Estimates, from a fitted model

For each compound: ML-estimated Debye θ [K]; ML-estimated polycrystalline shear modulus [GPa]
TiNb2V | 276 38.2
Bi2Yb0.15Rh3.35S2 | 206 35.2
intermetallic Pd$_{0.03}$Nd$_{0.97}$Ni$_{0.72}$Bi$_{2.14}$ | 185 29.0
Cr$_2$SO | 390 49.7
AuCo11Tb | 352 67
intermetallic ScPd$_4$ | 305 60
TbAlCdRh | 245 38.7
intermetallic HfAl$_4$V$_2$ | 511 93
Gd$_2$Ge$_3$Pt | 274 50
Mn3SiRh | 470 82
palladium nickel carbide (PdNi$_3$C) | 336 68
SiAg$_4$Te$_4$ | 132 9.7
LaOsGa | 204 34.4
intermetallic Re$_{0.77}$Ru$_{0.23}$ | 425 189
Pr$_2$N$_{0.75}$P$_{0.25}$O$_2$ | 355 56
Fe$_3$Si$_{0.9}$P$_{0.1}$ (space group Fm$\bar{3}$m, cubic) | 477 81